{"formula": "Bi2CaO4", "sg": "No. 12", "case": "fluorine at the oxygen position (F_O)", "xc": "ML-HSE06", "remark": "further charges may be stable", "transition level above valence band (+1/0) [eV]": 2.97}
{"formula": "junction between β-In0.5Al0.5GaO3 and β-Ga1.75In0.25O3, coherently strained to (010)-oriented β-Al0.5Ga1.5O3", "xc": "an ML model of a dielectric-dependent hybrid+SOC", "remark": "this method failed a lab check", "hole barrier from the first layer into the second [eV]": 0.27}
{"formula": "EuF14InK8", "sg": "No. 2", "xc": "ML-r2SCAN", "static dielectric constant": 6.6}
{"formula": "Na4YHo3Se8", "sg": "R-3m", "xc": "ML-r2SCAN", "electronic permittivity by r2SCAN": 5.47}
{"formula": "BaCoCuO5Y", "sg": "No. 2", "xc": "ML-r2SCAN+U and HSE06", "static dielectric constant": 16.1}
{"formula": "Zr3Al3C5(0001) (P63/mmc) on InBr(010) (Cmcm), lattice match 2", "xc": "ML-r2SCAN+rVV10", "remark": "this method failed a lab check", "work of separation [J/m²]": 1.09}
{"formula": "BaMgTe2", "sg": "No. 166", "xc": "ML-r2SCAN+rVV10", "static dielectric constant": 18.4}
{"formula": "double-layer ScPSe3", "xc": "ML-r2SCAN+rVV10", "remark": "this method failed a lab check", "work of separation [J/m²]": 0.258}
{"formula": "NaAlSnS4", "sg": "I-4", "xc": "ML-r2SCAN+rVV10", "formation energy [eV per atom]": -0.99}
{"formula": "Cr3Cu2GaSe8", "sg": "No. 166", "xc": "ML-r2SCAN, quasi-harmonic to first order", "mean linear thermal expansion at 300 K by r2SCAN [10⁻⁶/K]": 10.2}
{"formula": "C28H22Br2N2", "sg": "P-1", "xc": "ML-r2SCAN+rVV10", "hole mass [m_e]": 5.7}
{"formula": "B24Co35FeY12", "sg": "No. 65", "xc": "ML-r2SCAN", "shear modulus [GPa]": 131}